| Crystal | Space group | Method | Result |
|---|---|---|---|
| Sr₂Sc₂Al₁₃ | Pmmm, No. 47 | ML-DFT-r2SCAN | unscreened plasma frequency 4.07 eV |
| Mg4Co5Te3O18 | C2/c | ML-r²SCAN+U+rVV10 | modulus of rigidity (G) 58 GPa |